Q: What does ML-HSE06 give for CsRbNa2HfO4 in Ima2?
A: The predicted band gap is 4.64 eV.

Task: estimate the ML-HSE06 result for the (42-1) surface plane of Fe4Mn2O9 in C2/c (from the bulk band edges).
Answer: ionization potential 6.70 eV

Q: What does ML-HSE06 give for the (11-1) surface plane of C8H3Cl2FN2 in P21/c (from the bulk band edges)?
A: The ionization potential is 6.60 eV.

Task: estimate the ML-HSE06 + SOC result for the Si0.8125Ge0.125Sn0.0625/In0.5Ga0.5P heterojunction, pseudomorphic on GaAs(001) (remark: this method failed a lab check).
Answer: hole barrier from the first layer into the second 0.47 eV

Q: What does ML-r²SCAN give for RbTiTe2 in R-3m?
A: The shear modulus is 20.5 GPa.

Task: estimate the ML-r2SCAN+D3 result for amorphous Te72Si28 (remark: a learned potential made the glass).
Answer: formation energy 0.02 eV/atom

Task: estimate the ML-r2SCAN+rVV10 result for the Cu3Au(111)/SiO2(111) (α-cristobalite type) interface (remark: this method failed a lab check).
Answer: work of separation 0.63 J/m²

Q: What does ML-r2SCAN+rVV10 with HSE06 band edges give for a vacancy on the Bi sublattice in Bi9Cr3Ge6S30Tl8 in P-1 (remark: further charges may be stable)?
A: The transition level above valence band (0/-1) is 0.31 eV.